Q: What does ML-r2SCAN+rVV10 with HSE06 band edges give for the Bi2Se3O10(11-1) [C2/c]/GaAs(110) [F-43m] interface?
A: The VBO (Bi2Se3O10 − GaAs) is -3.05 eV.

Task: estimate the ML-r2SCAN+rVV10 with HSE06 band edges result for the SnO2(100) [P4_2/mnm]/GeSe(100) [Pnma] interface.
Answer: VBO (SnO2 − GeSe) -3.23 eV

Q: What does ML-r2SCAN+rVV10 with HSE06 band edges give for the Ge2Sb2Te5(0001) [P-3m1]/NaMgAs(001) [P4/nmm] interface?
A: The VBO (Ge2Sb2Te5 − NaMgAs) is -0.25 eV.

Q: What does ML-r2SCAN+rVV10 with HSE06 band edges give for the K2Se(111) [Fm-3m]/KErTe2(0001) [R-3m] interface, coincidence cell 2 (remark: 4f levels left out)?
A: The VBO (K2Se − KErTe2) is -0.63 eV.